Task: estimate the ML-RPBE result for the tetragonal Ga$_{2}$Ti$_{6}$S (001) surface in #123.
Answer: RPBE E$_{ad}$(CO) -2.7 eV